Machine-learning estimates, not calculations

Calculations on TaGe₂(0001)/cubic CuI(111)A with ML-estimated r2SCAN+rVV10 (remark: this method failed a lab check: work of separation) yield an interfacial work of separation of 1.03 J m-2.

Calculations on P4/mbm Hf3Si2(110) on F-43m ZnTe(110) with ML-estimated r2SCAN+rVV10 (remark: this method failed a lab check: work of separation) yield an interfacial work of separation of 2.11 J m-2.

With ML-estimated r2SCAN+rVV10, we obtain for CuAlTe₂(110)/cubic CsPbBr₃(110) an interfacial work of separation of 0.35 J m-2.

Calculations on Nb₃Si₂(100)/CrO₂(100) with ML-estimated r2SCAN+rVV10 yield an interfacial work of separation of 3.35 J m-2.

With ML-estimated r2SCAN+rVV10, we obtain for MgAg(100)/MoC(10-10) an interfacial work of separation of 2.87 J m-2.

With ML-estimated r2SCAN+rVV10, we obtain for Ti(0001) on Al2SiO5(001) (andalusite structure) (remark: this method failed a lab check: a work of adhesion's change between two substrates) an interfacial work of separation of 2.17 J m-2.

Calculations on Fm-3m Rh(111) on Cmce KO(110) with ML-estimated r2SCAN+rVV10 (remark: this method failed a lab check: work of separation) yield an interfacial work of separation of 1.07 J m-2.

With ML-estimated r2SCAN+rVV10, we obtain for R-3c InF3(11-20) on Pnma BaH2(001) an interfacial work of separation of 1.12 J m-2.

Calculations on TaB₂(10-11)/ScSb(100) with ML-estimated r2SCAN+rVV10 yield an interfacial work of separation of 1.57 J m-2.

With ML-estimated r2SCAN+rVV10, we obtain for Er(10-11)/KTbS₂(0001) (remark: this method failed a lab check: work of separation) an interfacial work of separation of 0.29 J m-2.

With ML-estimated r2SCAN+rVV10, we obtain for Cmcm Zr3AlN(001) on Pm-3m ZrRh3(110) an interfacial work of separation of 4.66 J m-2.

Calculations on IrGe₄(10-11)/SrS(100) with ML-estimated r2SCAN+rVV10 (remark: this method failed a lab check: work of separation) yield an interfacial work of separation of 0.68 J m-2.

With ML-estimated r2SCAN+rVV10, we obtain for ZrMo₂(100)/MgIn₂S₄(100) (remark: this method failed a lab check: work of separation) an interfacial work of separation of 3.37 J m-2.

With ML-estimated r2SCAN+rVV10, we obtain for Cu₃Au(100)/Ta₃AlC₂(0001) an interfacial work of separation of 4.61 J m-2.

With ML-estimated r2SCAN+rVV10, we obtain for PtIn₂(111)/Cu₂WS₄(001) (remark: this method failed a lab check: work of separation) an interfacial work of separation of 0.44 J m-2.

With ML-estimated r2SCAN+rVV10, we obtain for β-Co(100)/Nb₅Si₃(110) an interfacial work of separation of 4.41 J m-2.